Machine-learning estimates, not calculations

At the ML-predicted DFT-HSE06 level, C on S's site next to Li on Mo's site in 2H-MoS2 [P63/mmc] shows a binding energy (energy cost of separating the pair) for neutral pair from neutral constituents of 1.79 eV.
At the surrogate DFT-HSE06 level, B on Hf's site next to Be on Hf's site in HfZrO4 [Pc] (an ordered alloy) shows a binding energy (energy cost of separating the pair) for neutral pair from neutral constituents of 1.47 eV.
According to ML-estimated DFT-r2SCAN, P migration by the interstitial mechanism in GaSb [F-43m] (zinc-blende, charge +1) has a migration barrier of 0.63 eV.
According to estimated DFT-HSE06, a pair made of a Na atom occupying a Si lattice site and a Sb atom occupying a Si lattice site in beta-Si3N4 [P63/m] (remark: shallow levels aren't counted) has a (0/−) thermodynamic transition level below the conduction band edge of 4.02 eV.
According to ML-predicted DFT-r2SCAN, Bi_i diffusion in orthorhombic Si2N2O (q = +3) has a migration barrier of 1.38 eV.
According to surrogate DFT-HSE06, C on O's site next to Mg on Sn's site in rutile SnO2 [P42/mnm] has a binding energy (energy cost of separating the pair) for neutral pair from neutral constituents of 5.79 eV.
At the surrogate DFT-r2SCAN level, C migration by the vacancy mechanism in SnO [P4/nmm] (tetragonal, on O's site, paired with a vacancy of O, charge -2) shows a migration barrier of 2.04 eV.
According to estimated DFT-HSE06, a pair made of an Ag atom occupying a Ga lattice site and interstitial Mn in β-Ga2O3 [C2/m] (remark: shallow levels aren't counted) has a (2+/+) thermodynamic transition level below the conduction band edge of 3.35 eV.